Estimated by a model fitted to DFT

Q: What does estimated HSE06 give for Ga on La's site next to Zr on La's site in hexagonal La2O3?
A: The binding energy (positive if they attract) (Fermi level at mid-gap) is 0.35 eV.

Task: estimate the ML-HSE06 result for the 1NN complex of Re at a site normally held by Sn with F at a site normally held by O in rutile SnO2 (remark: shallow levels aren't counted).
Answer: charge transition level (+3/+2) below the conduction band minimum 0.96 eV

Q: What does estimated HSE06 give for Se at a site normally held by Si adjacent to the Fe interstitial in silicon?
A: The reaction energy gain for Se_Si(0) + Fe_i(0) → Se_Si–Fe_i(0) is 0.57 eV.

Task: estimate the ML-HSE06 result for the nearest-neighbour configuration of Mg occupying one Si site and the Ru-on-C substitution in 4H-SiC (remark: shallow levels aren't counted).
Answer: location of ε(+1/0) above the valence band edge 1.42 eV

Task: estimate the ML-estimated r2SCAN result for Mo migration by the interstitial mechanism in AlN in P63mc (wurtzite, charge +3).
Answer: long-range migration barrier 2.1 eV

Task: estimate the ML-HSE06 result for a substitutional S impurity at the O site adjacent to interstitial vanadium in HfO2 in Pca21 (remark: shallow levels aren't counted).
Answer: ε(5+/3+) − Ev 1.49 eV

Q: What does surrogate HSE06 give for a complex of La at a site normally held by Ca and Si on the Ca sublattice at nearest-neighbour separation in CaF2 in Fm-3m?
A: The complex binding energy, La_Ca(+1) + Si_Ca(0) → La_Ca–Si_Ca(+1) is 0.37 eV.

Task: estimate the estimated r2SCAN result for interstitial Sb in charge state +3 in germanium.
Answer: long-range migration barrier 1.4 eV

Q: What does ML-predicted HSE06 give for In on Zr's site next to Mg on Zr's site in monoclinic ZrO2?
A: The fixed-charge binding energy for In_Zr(0) + Mg_Zr(+1) → In_Zr–Mg_Zr(+1) is 0.79 eV.

Task: estimate the surrogate HSE06 result for interstitial Cl atoms with charge -1 in WS2 in P63/mmc (bulk 2H).
Answer: kinetic barrier to long-range diffusion 0.9 eV

Task: estimate the ML-HSE06 result for Ca on Zn's site next to interstitial Na in B4 ZnO.
Answer: pair binding energy (Ca_Zn(0) + Na_i(+1) → Ca_Zn–Na_i(+1)) 0.06 eV

Task: estimate the ML-HSE06 result for the nearest-neighbour configuration of Hf occupying one Sr site and a single Na atom replacing Ti in tetragonal SrTiO3.
Answer: binding energy of the complex formed via Hf_Sr(+2) + Na_Ti(-1) → Hf_Sr–Na_Ti(+1) 0.41 eV

Task: estimate the ML-r2SCAN result for N-site Cd with an adjacent N vacancy in ZrN in Fm-3m (rock-salt).
Answer: migration barrier 3.57 eV

Q: What does ML-estimated HSE06 give for a complex of antimony substituting for aluminum and a cobalt atom at an interstitial site in theta-Al2O3 (remark: shallow levels aren't counted)?
A: The E(+3/+1) − E_VBM is 3.01 eV.

Q: What does surrogate HSE06 give for a complex of interstitial H and a N interstitial in α-quartz SiO2 (remark: shallow levels aren't counted)?
A: The thermodynamic charge transition level (+2/+1) from the valence band is 0.59 eV.

Task: estimate the estimated HSE06 result for the Sc-on-Hf substitution in the first coordination shell of the Zr-on-Si substitution in hafnon, HfSiO4.
Answer: charge-conserving binding energy for Sc_Hf(0) + Zr_Si(0) → Sc_Hf–Zr_Si(0) 0.36 eV

Q: What does ML-HSE06 give for S at a site normally held by O adjacent to one B atom in place of a host Cu atom in Cu2O in Pn-3m (remark: shallow levels aren't counted)?
A: The E_C − ε(+1/0) is 0.87 eV.

Task: estimate the ML-predicted HSE06 result for Nb replacing a Si atom next to Y at a Si site in β-Si3N4 (remark: shallow levels aren't counted).
Answer: CBM-referenced depth of ε(0/-1) 2.02 eV

Task: estimate the ML-r2SCAN result for the interstitial Sb atom in charge state +1 in SnO (tetragonal).
Answer: activation energy for migration 0.81 eV

Q: What does ML-estimated r2SCAN give for diffusing Mo interstitials with charge +2 in zinc-blende BAs?
A: The migration barrier is 2.34 eV.

Task: estimate the ML-r2SCAN result for the La_Ir-V_Ir pair in fcc Ir.
Answer: activation energy for migration 2.85 eV

Task: estimate the ML-predicted HSE06 result for an Y_Mo substitution paired with an extra, interstitial F atom in bulk 2H-MoS2 (remark: shallow levels aren't counted).
Answer: (-1/-2) level measured from the valence band maximum 0.33 eV

Task: estimate the ML-HSE06 result for the nearest-neighbour configuration of F at an interstitial site and the Cu-on-Ga substitution in zinc-blende GaAs in F-43m.
Answer: binding energy (positive if they attract) (Cu_Ga(-2) + F_i(-1) → Cu_Ga–F_i(-3)) -0.59 eV

Q: What does ML-HSE06 give for a complex of C occupying one B site and the Cu_i defect at nearest-neighbour separation in BN in F-43m (remark: shallow levels aren't counted)?
A: The +3/+2 charge-state transition energy above the VBM is 0.35 eV.